Machine-learning estimates, not calculations

We ran ML-predicted r2SCAN+rVV10 on Fe2P-type Pd2Si (0001) on orthorhombic Nb3B4 (001) and found that its work of interfacial separation is 4 J m⁻². We ran ML-predicted r2SCAN+rVV10 on R-3c Ni3C(10-14) on Im-3m Fe(110) and found that its work of interfacial separation is 4.5 J m⁻². We ran ML-predicted r2SCAN+rVV10 on hexagonal TaB2 (10-11) on tetragonal TaP (101) and found that its work of interfacial separation is 2.9 J m⁻². When a Rh (111) coating on LaAlO3 (11−20) (rhombohedral perovskite type) is calculated with ML-predicted r2SCAN+rVV10 (remark: this method failed a lab check: a work of adhesion's change between two substrates), the work of separation (WoS) is 1.5 J m⁻². We ran ML-predicted r2SCAN+rVV10 on cubic MgPd (100) on orthorhombic Pd3Te2 (010) and found that its work of interfacial separation is 2.3 J m⁻². When tetragonal TiAl3 (112) on monoclinic Y2MoO6 (010) is calculated with ML-predicted r2SCAN+rVV10 (remark: this method failed a lab check: work of separation), the work of interfacial separation is 2.2 J m⁻². We ran ML-predicted r2SCAN+rVV10 on MgCu2-type YPt2 (111) on tetragonal Sr2TiO4 (001) (remark: this method failed a lab check: work of separation) and found that its work of interfacial separation is 1.5 J m⁻². We ran ML-predicted r2SCAN+rVV10 on cubic ScS (100) on orthorhombic Rh2O3 (010) (remark: this method failed a lab check: work of separation) and found that its work of interfacial separation is 3.4 J m⁻². We ran ML-predicted r2SCAN+rVV10 on cubic TmAu (100) on orthorhombic Ca3VN3 (100) (remark: this method failed a lab check: work of separation) and found that its work of interfacial separation is 1.6 J m⁻². We ran ML-predicted r2SCAN+rVV10 on hexagonal AlB2 (0001) on rhombohedral Ga2O3 (01-12) (remark: this method failed a lab check: work of separation) and found that its work of interfacial separation is 2.3 J m⁻². We ran ML-predicted r2SCAN+rVV10 on hexagonal HfB2 (10-11) on cubic ZrMo2 (110) and found that its work of interfacial separation is 4.5 J m⁻². We ran ML-predicted r2SCAN+rVV10 on P63/mmc Ti2GaN(10-10) on Fm-3m BaF2(110) (remark: this method failed a lab check: work of separation) and found that its work of interfacial separation is 0.8 J m⁻².